Machine-learning estimates, not calculations

According to estimated r²SCAN+rVV10, LaMg(110) grown on NbPd<sub>3</sub>(001) has a separation work of 2.92 J/m^2.
According to estimated r²SCAN+rVV10, RbNdSe<sub>2</sub>(10-14) grown on GeS(100) has a separation work of 0.43 J/m^2.
At the estimated r²SCAN+rVV10 level, YGe(111) grown on Cu<sub>2</sub>ZnSiS<sub>4</sub>(010) (remark: this method failed a lab check: work of separation) shows a separation work of 0.88 J/m^2.
At the estimated r²SCAN+rVV10 level, SrRuO<sub>3</sub>(010) grown on CuScO<sub>2</sub>(11-20) (remark: this method failed a lab check: work of separation) shows a separation work of 1.66 J/m^2.
According to estimated r²SCAN+rVV10, ScRh<sub>3</sub>(111) grown on FePt(001) has a separation work of 4.44 J/m^2.
According to estimated r²SCAN+rVV10, Nb<sub>2</sub>AlC(0001) grown on LaCu<sub>2</sub>(10-11) has a separation work of 3.17 J/m^2.
At the estimated r²SCAN+rVV10 level, ScAlN<sub>2</sub>(010) [wurtzite (10-10)] grown on Si<sub>2</sub>CN<sub>4</sub>(100) shows a separation work of 2.19 J/m^2.
At the estimated r²SCAN+rVV10 level, I4/mcm Nb5Si3(100) on Pca21 HfO2(100) (remark: this method failed a lab check: work of separation) shows a separation work of 2.08 J/m^2.
According to estimated r²SCAN+rVV10, In(110) grown on BaSnO<sub>3</sub>(110) (remark: this method failed a lab check: work of separation) has a separation work of 1.1 J/m^2.
At the estimated r²SCAN+rVV10 level, B<sub>6</sub>O(10-11) grown on Mg<sub>4</sub>Nb<sub>2</sub>O<sub>9</sub>(0001) shows a separation work of 2.32 J/m^2.
At the estimated r²SCAN+rVV10 level, Pm-3n Mo3Ge(111) on P4/mbm RbAlF4(100) (remark: this method failed a lab check: work of separation) shows a separation work of 0.72 J/m^2.
At the estimated r²SCAN+rVV10 level, TiAlN<sub>2</sub>(001) [rock salt (100)] grown on YF<sub>3</sub>(010) (remark: this method failed a lab check: work of separation) shows a separation work of 0.98 J/m^2.